ML-r²SCAN predicts that Mn3CoGe24Ru12 [Fm-3m, No. 225] has a reflectance at 650 nm of 48 %.
ML-r²SCAN gives V3PoZn [Pm-3m] a reflectance at 650 nm of 51 %.
ML-r²SCAN predicts that Zr4Sc6Se5N4 [P-4m2, No. 115] has a reflectance at 650 nm of 45 %.
ML-r²SCAN gives CaTm2CuAg2Ir6 [P-4m2, No. 115] a reflectance at 650 nm of 63 %.
ML-r²SCAN gives AgBiTeO6 [P-31c, No. 163] a reflectance at 650 nm of 15 %.
ML-r2SCAN+rVV10 predicts that PdIr3Se8 [C2/m] has a reflectance at 650 nm of 46 %.
ML-r²SCAN predicts that MnPt5Ag2 [I4/mmm] has a reflectance at 650 nm of 67 %.
ML-r²SCAN gives Ca3Ag8Bi [R3m, No. 160] a reflectance at 650 nm of 67 %.